Machine-learning estimates, not calculations

formula  functional  remark  interfacial work of separation [J/m2]
film of CsBr(100) on TlCl(100)  estimated r2SCAN+rVV10  -  0.35
Pm-3m RuAl(100) on P213 CoSi(100)  estimated r2SCAN+rVV10  -  5.05
film of HoTl(110) on Mo2B(211)  estimated r2SCAN+rVV10  -  3.06
P-62m Pd2Si(10-10) on Im-3m Nb(110)  estimated r2SCAN+rVV10  -  4.04
film of GaP(110) on KF(100)  estimated r2SCAN+rVV10  -  0.26
I4/mcm Co2B(101) on R-3m TlBiS2(10-14)  estimated r2SCAN+rVV10  this method failed a lab check: work of separation  1.88
Fm-3m LuS(100) on Pm-3m TmTl(100)  estimated r2SCAN+rVV10  -  2.08
film of Ca2PI(10-14) on MgO(100)  estimated r2SCAN+rVV10  -  0.48
film of GaAs(111)B on K2O(111)  estimated r2SCAN+rVV10  -  1.38
interface between TiN(001) and V2O5(001) (shcherbinaite structure)  estimated r2SCAN+rVV10  this method failed a lab check: a work of adhesion's change between two substrates  1.27
film of ScVO4(101) on TlI(111)  estimated r2SCAN+rVV10  -  0.58
interface between Tl(0001) and Sn-ended CaSnO3(010) (orthorhombic perovskite structure)  estimated r2SCAN+rVV10  this method failed a lab check: a work of adhesion's change between two substrates  0.91
Fm-3m Rh2P(111) on Pmn21 Ag3PS4(010)  estimated r2SCAN+rVV10  this method failed a lab check: work of separation  1.35
film of HfSi2(021) on Ge(111)  estimated r2SCAN+rVV10  this method failed a lab check: work of separation  1.74
film of Zr5Al3C(10-10) on ZrGe(110)  estimated r2SCAN+rVV10  -  2.88
film of Ni3Si(100) on TaSi2(10-10)  estimated r2SCAN+rVV10  -  4.8
P63/mmc Ti2AlN(0001) on Im-3m Fe(111)  estimated r2SCAN+rVV10  -  4.39
film of GaO2H(100) on OsAl2(001)  estimated r2SCAN+rVV10  -  1.81
interface between Co(0001) and B-ended AlB2(0001) (aluminium diboride structure)  estimated r2SCAN+rVV10  this method has passed no lab check, and failed one on pairs that react  4.15
film of TiN(100) on KYS2(10-14)  estimated r2SCAN+rVV10  this method failed a lab check: work of separation  0.64
interface between Sn(100) and GeO2(101) (rutile structure)  estimated r2SCAN+rVV10  this method failed a lab check: a work of adhesion's change between two substrates  0.95
film of Zr5Si3(10-10) on Ca(100)  estimated r2SCAN+rVV10  -  1.8
film of Cu3Sn(100) on HoRh(111)  estimated r2SCAN+rVV10  -  2.84
film of CsICl2(01-12) on Li2PdO2(001)  estimated r2SCAN+rVV10  -  0.27
film of RuB2(110) on Co2MnAl(100)  estimated r2SCAN+rVV10  -  4.2
film of PbI2(0001) [4H polytype] on Mg3Sb2(0001)  estimated r2SCAN+rVV10  -  0.3
P63/mmc Co(0001) on Pnma Ni2Ge(001)  estimated r2SCAN+rVV10  -  3.72
film of WSi2(001) on BaGeF6(01-12)  estimated r2SCAN+rVV10  this method failed a lab check: work of separation  0.75
film of Ru4Si3(001) on CaZnF4(001)  estimated r2SCAN+rVV10  this method failed a lab check: work of separation  0.71
film of Be(10-10) on Co2Al9(001)  estimated r2SCAN+rVV10  -  2.98
film of LuS(100) on CuInS2(110)  estimated r2SCAN+rVV10  this method failed a lab check: work of separation  1.36
P63/mcm Hf5Al3N(10-11) on C2/m Sc2Si2O7(110)  estimated r2SCAN+rVV10  this method failed a lab check: work of separation  1.5